# Approximate values from a learned model (not first-principles results)

* RbBi(SO4)2·H2O (space group No. 14): ML-r²SCAN valence-band hole effective mass 8 m_0
* CaMgZnP2O8 (space group P21/c), O vacancy: ML-r2SCAN with HSE06 band edges (remark: further charges may be stable) E(1+/0) - E_VBM 2.5 eV
* Cu9Ir9Rh3Si14Sr3 (space group No. 65): ML-r²SCAN incompressibility 167 GPa
* Lu2YN3 (space group P-3m1): ML-r²SCAN electron effective mass m* 0.22 m_0
* Ta3Au on BAs(110): ML-r2SCAN with HSE06 band edges (remark: this method failed a lab check) φ_Bn 1.3 eV
* Al2As3Na2O14P (space group No. 14): ML-r²SCAN ion-clamped dielectric constant 2.7
* Bi2Se3 monolayer/Sb(01-12): ML-r2SCAN+rVV10 unrelaxed work of separation W_sep 0.3 J m⁻²
* amorphous Si34S66: ML-r2SCAN+rVV10 (remark: a learned potential made the glass) density 2.0 g/cc
* amorphous Si0.42Al0.37Ca0.21O1.605: ML-r2SCAN+rVV10 (remark: a learned potential made the glass) density 2.7 g/cc
* mercury sulfide HgS (space group No. 154), interstitial H atom (H_{i}): an ML model of the study of a defect (r2SCAN+rVV10, against HSE06's band edges) (remark: further charges may be stable) ΔH_f of the defect at E_F = E_VBM + E_g/2 in its most favorable growth limit 1.0 eV
* amorphous La0.5Ta0.4Si0.1O1.95: ML-r²SCAN (remark: a learned potential made the glass) formation energy -3.3 eV atom⁻¹
* amorphous Sr84La16 oxide: ML-r2SCAN+rVV10 (remark: a learned potential made the glass) density 4.7 g/cc